Neural-network predictions for known or invented materials.

ML-r²SCAN predicts that Fe₄Ir₃Ga (R3̄m, #166) has a net spin moment of 1.90 μB/atom.